ML-DFT (r2SCAN) gives melt-quenched amorphous B0.44N0.56:H (16 at.% H, density 2.489 g/cm³) (remark: a learned potential made the glass) a static dielectric constant of 6.61.
ML-RPBE predicts that TiPd5(1 0 0) in No. 65 has a ΔE_ads(CO) at the RPBE level of -1.26 eV.
ML-DFT (r2SCAN) predicts that Mn6NbAl17Ag2O35 in No. 69 has a bulk modulus B_0 of 190 GPa.
ML-hybrid DFT (HSE06) gives RbVOCl4 in No. 5 an estimated VBM–CBM gap of 2.64 eV.
ML-hybrid DFT (HSE06) predicts that the (010) surface of Ca5Mo2O10 in Cc (from the bulk band edges) has an ionization potential (IP) of 4.30 eV.
ML-r2SCAN with HSE06 band edges gives HfGe2 on diamond(110) (remark: this method failed a lab check) an electron injection barrier of 4.25 eV.
ML-r2SCAN with HSE06 band edges predicts that interstitial H in Ba2P2TeO9 in P-1 (in the growth that favours it most) (remark: further charges may be stable) has a defect formation energy at mid-gap of 0.84 eV.
ML-DFT (r2SCAN) gives CuGaO2 in No. 166 (remark: without LO-TO splitting) a top zone-centre optical mode of 734 1/cm.
ML-DFT (r2SCAN) gives PdSnSe2 in P42/mmc a shear modulus μ of 12.8 GPa.
ML-DFT (r2SCAN) predicts that the (011) surface of BaCa2O3 in Immm has an E_surf of 0.80 J/m2.
ML-DFT (r2SCAN) gives melt-quenched amorphous H-Ta-Si-N (18 at.% Ta, 16 at.% Si and 3 at.% N, balance H, density 2.142 g/cm³) (remark: a learned potential made the glass) a static dielectric constant of 13.3.
ML-r2SCAN+rVV10 with HSE06 band edges gives Co on Cu's site in La3Cu3Bi4 in I-43d (in the growth that favours it most) (remark: further charges may be stable) a defect formation energy at mid-gap of 0.69 eV.